Estimated by a model fitted to DFT

{"formula": "polar orthorhombic HfO2", "case": "Te_O substitution next to W on the Hf site", "xc": "surrogate HSE06", "pair binding energy (Te_O(0) + W_Hf(-1) → Te_O–W_Hf(-1)) [eV]": 1.19}
{"formula": "wurtzite GaN", "case": "Sb on Ga's site next to interstitial Li", "xc": "estimated HSE06", "binding energy (positive if they attract) (Sb_Ga(+2) + Li_i(+1) → Sb_Ga–Li_i(+3)) [eV]": -0.96}
{"formula": "beta-Ga2O3", "sg": "C2/m", "case": "single P atom replacing Ga immediately neighbouring the Ag_Ga substitutional defect", "xc": "estimated HSE06", "pair binding energy for a Fermi level at mid-gap [eV]": 1.85}
{"formula": "4H-SiC", "case": "B_Si substitution next to interstitial Fe", "xc": "ML-estimated HSE06", "complex binding energy for total charge -1 [eV]": 0.55}